| crystal | functional | interface energy E_int [J m-2] |
|---|---|---|
| TiSb2 on AlGaN2(10-10) | ML-r2SCAN meta-GGA | 0.91 |
| Ni3Al/BAs(110) metal-semiconductor junction | ML-r2SCAN meta-GGA | 1.37 |